Sn(OH)N (Cmc21) (temperature: 300) was studied in ML-r2SCAN+rVV10, where its mean κ_lat at room temperature with no phonon–isotope scattering (r2SCAN phonon BTE) equals 35 W m⁻¹ K⁻¹.
Within ML-r2SCAN, As2Ni3Pt2Sn2Ti (P-62m) is found to have an unscreened plasma frequency of 3.59 eV.
an In0.25Ga0.75As0.1875Sb0.8125/InAs heterostructure grown on GaSb(110) was studied in ML-HSE06 + spin-orbit coupling (remark: this method failed a lab check), where its E_c(second layer) - E_c(first layer) equals -0.64 eV.
The (100) surface of CoMoSeO6 (P21) (from the bulk band edges) was studied in ML-r2SCAN+U, where its VBM depth below vacuum equals 7.72 eV.
the IrMg2 (0001) surface (R-3m) was studied in ML-r2SCAN, where its vacuum work function equals 3.30 eV.
Within ML-G0W0 with spin-orbit coupling, Ga2Ge2O5 (Pnma) is found to have a predicted VBM–CBM gap of 3.95 eV.
Within ML-r2SCAN with HSE06 band edges, a substitutional vanadium impurity at the yttrium site in IrSe6Y3 (R-3) (in the growth that favours it most) (remark: further charges may be stable) is found to have a defect formation energy at mid-gap of 0.83 eV.
Within ML-HSE06, In3Ga4O9(AsO4) (C2) is found to have a predicted VBM–CBM gap of 3.23 eV.
The scandium–zirconium anti-site defect pair in B2Rh5Sc2Zr (P4/mbm) (charge: 0) was studied in ML-r2SCAN, where its site-exchange energy for two neighboring atoms equals 0.22 eV.
AgBiP2S6 (2L) was studied in ML-r2SCAN+rVV10 (remark: this method failed a lab check), where its work of separation equals 0.267 J m-2.
Ta0.66Ba0.34O1.99 glass was studied in ML-r2SCAN (remark: a learned potential made the glass), where its low-frequency dielectric constant equals 15.2.
Within ML-r2SCAN, I5LuPb2Te (R3) (at 300 K) is found to have a κ_L (isotopically pure) of 0.34 W m⁻¹ K⁻¹.
Within ML-r2SCAN+rVV10, the Au11CrTa9 (100) surface (Pn-3) is found to have a vacuum work function of 4.66 eV.
BeH3P (C2) was studied in ML-r2SCAN+rVV10, where its effective mass of electrons equals 0.65 m₀.
a GaAs/AlAs1−xPx (x = 0.5) heterostructure grown on ZnSe(001) was studied in ML-HSE06 + spin-orbit coupling (remark: this method failed a lab check), where its E_c(second layer) - E_c(first layer) equals -0.15 eV.
Zr4Ti2Ni6Pd3 (P312) was studied in ML-r2SCAN+rVV10, where its modulus of elasticity in shear equals 51 GPa.
Within ML-r2SCAN+U, Mg2ZrTiO6 (R-3) (remark: without LO-TO splitting) is found to have a highest Γ-point phonon frequency of 763 cm^-1.
Within ML-r2SCAN+rVV10, Sn2S3(101) (Pnma) on Ga2Se3(010) (Cc) (remark: this method failed a lab check) is found to have a work of separation of 0.30 J m-2.
Within ML-r2SCAN+U, Cr2GeO13Sb4 (R-3m) is found to have an effective mass of electrons of 0.72 m₀.
Within ML-r2SCAN+rVV10 with HSE06 band edges, the Ru(10-10) (P63/mmc)/CaZrO3(010) (Pnma) contact (remark: this method failed a lab check) is found to have an E_c − E_F at the interface of 2.43 eV.
Within ML-r2SCAN, the (0001) surface of FeIr3Al2 (P-3m1) is found to have a vacuum work function of 4.68 eV.
Within ML-r2SCAN, SiTaAlOxNy glass (Si:Ta:Al = 63:30:7, O:N = 80:20) (remark: a learned potential made the glass) is found to have a formation energy of -2.48 eV/atom.
Within ML-r2SCAN+rVV10, Dy2O3(110) (Ia-3) on Bi2GeTe4(0001) (R-3m) (remark: this method failed a lab check) is found to have a work of separation of 0.39 J m-2.
Within ML-r2SCAN, GaO6Sc3 (Cmc21) is found to have a static ε_r of 17.8.